Estimates, from a fitted model

Columns: ML-estimated melting temperature [K]; ML-estimated thermal conductivity k [W/(m K)]; ML-estimated Debye temperature [kelvins]; ML-estimated incompressibility [gigapascals]; ML-estimated volume per atom [Å³/atom]
ZrRh2Ga, 1975 23.2 347 194 15.38
NaFe5Co5, 1486 52 404 147 12.35
CsCeZnSe3 (No. 63), 1464 0.90 166 23.3 31.8
Rb2PtBr6 (rubidium hexabromoplatinate), 797 0.65 124 13.9 31.6
La8Sm3Sb12, 2069 1.70 225 62 32.4
NaAg2N, 930 2.20 219 58 16.77
AsSe4, 505 1.18 157 14.4 27.0
Rb3LaF6, 1217 1.19 221 29.8 21.9
Rb6Mg4Ga4Pd3Se16, 1072 0.82 179 23.2 28.4
CdEuNi4, 1419 18.1 279 120 14.94
PSCl3, 290 1.24 157 8.0 27.5
Be5Rh, 1896 32.1 785 161 8.77
Pb2Rh3O2, 1213 9.2 233 113 15.79
PRh5, 1724 18.9 328 248 13.60
Gd2Ga (No. 62), 1414 4.86 215 52 26.7
BI4, 384 1.26 100 8.9 39.2